According to an ML model of the study of a defect (r²SCAN, against HSE06's band edges), the point defect In_Sn in BeSnAsP (space group #9) (remark: further charges may be stable) has a defect's formation energy in mid-gap, under the growth that favours it of 0.2 eV.
At the ML-r²SCAN with HSE06 band edges level, Mg on Sn's site in Mg2SnS4 (space group Pnma) (in the growth that favours it most) (remark: further charges may be stable) shows a formation energy with Fermi level in mid gap of 1.7 eV.
According to ML-r²SCAN with HSE06 band edges, the point defect Cl_Se in RuMo₂Se₄ (space group #2) (in the growth that favours it most) (remark: further charges may be stable) has a formation energy with Fermi level in mid gap of 0.5 eV.
At the ML-r²SCAN with HSE06 band edges level, the point defect S_O in GeO₂ (space group #136) (in the growth that favours it most) (remark: further charges may be stable) shows a formation energy with Fermi level in mid gap of 3.9 eV.